Estimated by a model fitted to DFT

formula	symmetry	case	functional	result
corundum (alumina)	-	Fe on the Al site neighboring C on the Al site	surrogate HSE06	binding energy for (C_{Al}-Fe_{Al})^3+ from C_{Al}^2+ + Fe_{Al}^+ (energy cost of separating the pair) 0.14 eV
bixbyite indium oxide	No. 206	Li on the In site neighboring Hf on the In site	surrogate HSE06	binding energy for neutral pair from neutral constituents (energy cost of separating the pair) 2.27 eV
Si2N2O	Cmc21	C on Si's site next to interstitial Cr	ML-predicted HSE06	binding energy for EF = Ev + Eg/2 (energy cost of separating the pair) 1.24 eV
wurtzite ZnO	P63mc	C on O's site next to Cu on Zn's site	ML-HSE06	binding energy for neutral pair from neutral constituents (energy cost of separating the pair) 0.6 eV
rutile germanium dioxide	-	Sb on the Ge site neighboring C on the O site	ML-HSE06	binding energy for neutral pair from neutral constituents (energy cost of separating the pair) 2.39 eV
zinc-blende boron nitride	-	C on the B site neighboring Ba on the B site	surrogate HSE06	binding energy for (Ba_{B}-C_{B})^2- from Ba_{B}^- + C_{B}^- (energy cost of separating the pair) 0.81 eV
InGaZnO4 (IGZO)	No. 10	Sc on the Ga site neighboring Na on the In site, compositionally ordered alloy	ML-HSE06	binding energy for neutral pair from neutral constituents (energy cost of separating the pair) 0.11 eV
ferroelectric orthorhombic hafnium oxide	-	La on the Hf site neighboring F on the O site	estimated HSE06	binding energy for (F_{O}-La_{Hf})^2- from F_{O}^- + La_{Hf}^- (energy cost of separating the pair) 0.48 eV
monoclinic zirconia	-	interstitial N neighboring interstitial C	surrogate HSE06	binding energy for EF = Ev + Eg/2 (energy cost of separating the pair) 2.41 eV
HfZrO4	Pc	B on Zr's site next to Ga on Hf's site, an ordered alloy	surrogate HSE06	binding energy for EF = Ev + Eg/2 (energy cost of separating the pair) 0.29 eV
GaN (gallium nitride)	-	Si on the N site neighboring As on the N site	estimated HSE06	binding energy for (As_{N}-Si_{N})^- from As_{N}^0 + Si_{N}^- (energy cost of separating the pair) 0.11 eV
hafnon (hafnium silicate)	-	Sn on the Hf site neighboring Ge on the Si site	estimated HSE06	binding energy for neutral pair from neutral constituents (energy cost of separating the pair) 0.07 eV
4H-SiC	P63mc	S on C's site next to Ti on C's site	ML-HSE06	binding energy for neutral pair from neutral constituents (energy cost of separating the pair) 0.51 eV
beta-gallium oxide	No. 12	Sn on the Ga site neighboring As on the Ga site	ML-HSE06	binding energy for neutral pair from neutral constituents (energy cost of separating the pair) 0.05 eV
beta-Si3N4	P63/m	Hf on Si's site next to Zr on Si's site	ML-predicted HSE06	binding energy for n-type limit, EF = Ec (energy cost of separating the pair) -0.93 eV
α-quartz SiO2	P3221	interstitial Be next to interstitial C	ML-HSE06	binding energy for n-type limit, EF = Ec (energy cost of separating the pair) 1.66 eV
CaF2 (calcium fluoride)	No. 225	Sn on the Ca site neighboring Nb on the Ca site	ML-HSE06	binding energy for neutral pair from neutral constituents (energy cost of separating the pair) 0.68 eV
cubic scandium oxide	-	interstitial K neighboring Y on the Sc site	estimated HSE06	binding energy for neutral pair from neutral constituents (energy cost of separating the pair) 0.15 eV
Si (silicon)	-	substitutional Be atom neighboring a substitutional B atom	ML-HSE06	binding energy for (B_{Si}-Be_{Si})^2- from B_{Si}^- + Be_{Si}^2- + h⁺ (energy cost of separating the pair) -0.48 eV
cubic diamond (carbon)	-	interstitial Mn neighboring interstitial F	ML-HSE06	binding energy for EF = Ev + Eg/2 (energy cost of separating the pair) 2.22 eV
Ge (germanium)	-	interstitial Cu neighboring a substitutional O atom	ML-predicted HSE06	binding energy for neutral pair from neutral constituents (energy cost of separating the pair) 1.19 eV
cubic yttrium oxide	-	K on the Y site neighboring In on the Y site	estimated HSE06	binding energy for (In_{Y}-K_{Y})^- from In_{Y}^0 + K_{Y}^- (energy cost of separating the pair) 0.55 eV
anatase titanium dioxide	No. 141	interstitial Cl neighboring Sn on the Ti site	estimated HSE06	binding energy for neutral pair from neutral constituents (energy cost of separating the pair) 0.01 eV
rutile tin dioxide	-	Mg on the Sn site neighboring Cl on the O site	ML-HSE06	binding energy for neutral pair from neutral constituents (energy cost of separating the pair) 3.53 eV
GaSb (gallium antimonide)	-	interstitial N neighboring N on the Sb site	ML-predicted HSE06	binding energy for neutral pair from neutral constituents (energy cost of separating the pair) 1 eV
AlN (aluminum nitride)	-	C on the N site neighboring As on the N site	estimated HSE06	binding energy for n-type limit, EF = Ec (energy cost of separating the pair) 0.11 eV
cuprite cuprous oxide	-	Si on the Cu site neighboring Ag on the Cu site	estimated HSE06	binding energy for (Ag_{Cu}-Si_{Cu})^- from Ag_{Cu}^0 + Si_{Cu}^- (energy cost of separating the pair) 0.19 eV
A-lanthanum oxide	-	interstitial H neighboring Re on the La site	ML-estimated HSE06	binding energy for (Re_{La}-H_{i})^- from Re_{La}^0 + H_{i}^- (energy cost of separating the pair) 0.74 eV
MgO (magnesium oxide)	-	Y on the Mg site neighboring S on the O site	surrogate HSE06	binding energy for (S_{O}-Y_{Mg})^0 from S_{O}^0 + Y_{Mg}^0 (energy cost of separating the pair) 0.17 eV
CuAu-I ordered InGaAs2	No. 115	Sc on the Ga site neighboring N on the As site, compositionally ordered alloy	estimated HSE06	binding energy for (N_{As}-Sc_{Ga})^0 from N_{As}^0 + Sc_{Ga}^0 (energy cost of separating the pair) 0.52 eV
ZnTe (zinc telluride)	-	Te monovacancy neighboring Y on the Zn site	ML-predicted HSE06	binding energy for (Y_{Zn}-V_{Te})^+ from Y_{Zn}^+ + V_{Te}^0 (energy cost of separating the pair) 0.68 eV
AlAs (aluminum arsenide)	-	interstitial Fe neighboring La on the Al site	surrogate HSE06	binding energy for n-type limit, EF = Ec (energy cost of separating the pair) 0.21 eV